# Machine-learning estimates

| Formula | Space group | Functional | Product of resistivity and mean free path [×10⁻¹⁶ Ω m²] |
|---|---|---|---|
| ScPt₄Rh₅ | #123 | ML-DFT (r2SCAN) | 7.2 |